At the ML model of a dielectric-dependent hybrid + spin-orbit coupling level, the junction between strontium hafnate and potassium tantalate (substrate: Sr0.5Ca0.5Zr0.25Ti0.75O3(001)) (remark: this method failed a lab check) shows a valence-band edge of the first layer above that of the second layer of -0.07 eV.
At the ML model of a dielectric-dependent hybrid + spin-orbit coupling level, the junction between potassium tantalate and BiAlxSc1−xO3 (x = 0.75) (substrate: PbSn0.5Ti0.5O3(001)) (remark: this method failed a lab check) shows a valence-band edge of the first layer above that of the second layer of -0.63 eV.
At the ML model of a dielectric-dependent hybrid + spin-orbit coupling level, the junction between β-(AlxGa1−x)2O3 (x = 0.625) and β-(AlxGa1−x)2O3 (x = 0.375) (substrate: β-Al0.5Ga1.5O3(010)) (remark: this method failed a lab check) shows a valence-band edge of the first layer above that of the second layer of -0.09 eV.
At the ML model of a dielectric-dependent hybrid + spin-orbit coupling level, the junction between lead titanate and lanthanum scandate (substrate: LaAl0.5Sc0.5O3(001)) (remark: this method failed a lab check) shows a valence-band edge of the first layer above that of the second layer of 1.10 eV.
According to an ML model of a dielectric-dependent hybrid + spin-orbit coupling, the junction between β-(AlxGa1−x)2O3 (x = 0.375) and β-(AlxIn1−x)2O3 (x = 0.75) (substrate: β-Ga2O3(001)) (remark: this method failed a lab check) has a valence-band edge of the first layer above that of the second layer of 0.21 eV.
At the ML model of a dielectric-dependent hybrid + spin-orbit coupling level, β-Al0.5In0.25Ga1.25O3/β-Al1.5In0.25Ga0.25O3 on β-Ga2O3(010) (remark: this method failed a lab check) shows a valence-band edge of the first layer above that of the second layer of 0.29 eV.
At the ML model of a dielectric-dependent hybrid + spin-orbit coupling level, the junction between barium titanate and Sr0.5Pb0.5Hf0.75Sn0.25O3 (substrate: SrHfO3(001)) (remark: this method failed a lab check) shows a valence-band edge of the first layer above that of the second layer of -0.30 eV.
At the ML model of a dielectric-dependent hybrid + spin-orbit coupling level, β-Al1.5In0.5O3/β-Al0.25In0.25Ga1.5O3 on β-Ga2O3(001) (remark: this method failed a lab check) shows a valence-band edge of the first layer above that of the second layer of -0.29 eV.
At the ML model of a dielectric-dependent hybrid + spin-orbit coupling level, NaTa0.25Nb0.75O3/PbTiO3 on LaScO3(001) (remark: this method failed a lab check) shows a valence-band edge of the first layer above that of the second layer of -0.89 eV.
At the ML model of a dielectric-dependent hybrid + spin-orbit coupling level, the junction between KTaxSb1−xO3 (x = 0.25) and potassium tantalate (substrate: BaHf0.25Ti0.75O3(001)) (remark: this method failed a lab check) shows a valence-band edge of the first layer above that of the second layer of -0.26 eV.
At the ML model of a dielectric-dependent hybrid + spin-orbit coupling level, the junction between β-Al0.75In0.5Ga0.75O3 and β-AlxIn1−xGaO3 (x = 0.75) (substrate: β-AlGaO3(−201)) (remark: this method failed a lab check) shows a valence-band edge of the first layer above that of the second layer of 0.27 eV.
At the ML model of a dielectric-dependent hybrid + spin-orbit coupling level, the junction between β-Al0.25In0.25Ga1.5O3 and β-(AlxGa1−x)2O3 (x = 0.625) (substrate: β-Ga2O3(010)) (remark: this method failed a lab check) shows a valence-band edge of the first layer above that of the second layer of 0.07 eV.
According to an ML model of a dielectric-dependent hybrid + spin-orbit coupling, the junction between La0.5Bi0.5Ga0.5Y0.5O3 and PbZrxSn1−xO3 (x = 0.5) (substrate: SrTiO3(001)) (remark: this method failed a lab check) has a valence-band edge of the first layer above that of the second layer of 0.15 eV.
According to an ML model of a dielectric-dependent hybrid + spin-orbit coupling, the junction between β-(AlxGa1−x)2O3 (x = 0.75) and β-Al0.5In0.25Ga1.25O3 (substrate: β-Al1.25Ga0.75O3(010)) (remark: this method failed a lab check) has a valence-band edge of the first layer above that of the second layer of -0.30 eV.
At the ML model of a dielectric-dependent hybrid + spin-orbit coupling level, the junction between β-Al0.5In0.25Ga1.25O3 and β-Al1.25In0.5Ga0.25O3 (substrate: β-Al1.25Ga0.75O3(010)) (remark: this method failed a lab check) shows a valence-band edge of the first layer above that of the second layer of 0.24 eV.
According to an ML model of a dielectric-dependent hybrid + spin-orbit coupling, the junction between lanthanum scandate and calcium stannate (substrate: PbTiO3(001)) (remark: this method failed a lab check) has a valence-band edge of the first layer above that of the second layer of 0.87 eV.
At the ML model of a dielectric-dependent hybrid + spin-orbit coupling level, the junction between lead metastannate and yttrium scandate (substrate: NdScO3(001)) (remark: this method failed a lab check) shows a valence-band edge of the first layer above that of the second layer of 0.51 eV.
According to an ML model of a dielectric-dependent hybrid + spin-orbit coupling, the junction between β-Ga2O3 and β-Al1.25In0.5Ga0.25O3 (substrate: β-Al0.75Ga1.25O3(−201)) (remark: this method failed a lab check) has a valence-band edge of the first layer above that of the second layer of -0.16 eV.
According to an ML model of a dielectric-dependent hybrid + spin-orbit coupling, the junction between calcium stannate and lead metastannate (substrate: CaHf0.25Sn0.75O3(001)) (remark: this method failed a lab check) has a valence-band edge of the first layer above that of the second layer of -1.38 eV.
According to an ML model of a dielectric-dependent hybrid + spin-orbit coupling, the junction between β-AlGaO3 and β-(AlxGa1−x)2O3 (x = 0.375) (substrate: β-Al0.75Ga1.25O3(−201)) (remark: this method failed a lab check) has a valence-band edge of the first layer above that of the second layer of -0.08 eV.
According to an ML model of a dielectric-dependent hybrid + spin-orbit coupling, the junction between potassium tantalate and KxNa1−xTaO3 (x = 0.5) (substrate: NaNbO3(001)) (remark: this method failed a lab check) has a valence-band edge of the first layer above that of the second layer of -0.01 eV.
At the ML model of a dielectric-dependent hybrid + spin-orbit coupling level, β-AlGaO3/β-Al0.75Ga1.25O3 on β-Al0.25Ga1.75O3(001) (remark: this method failed a lab check) shows a valence-band edge of the first layer above that of the second layer of -0.05 eV.
At the ML model of a dielectric-dependent hybrid + spin-orbit coupling level, the junction between β-(InxGa1−x)2O3 (x = 0.125) and β-AlInxGa1−xO3 (x = 0.25) (substrate: β-Al0.25In0.25Ga1.5O3(001)) (remark: this method failed a lab check) shows a valence-band edge of the first layer above that of the second layer of 0.13 eV.
According to an ML model of a dielectric-dependent hybrid + spin-orbit coupling, the junction between KxNa1−xTaO3 (x = 0.5) and yttrium indium oxide (substrate: PrScO3(001)) (remark: this method failed a lab check) has a valence-band edge of the first layer above that of the second layer of -0.13 eV.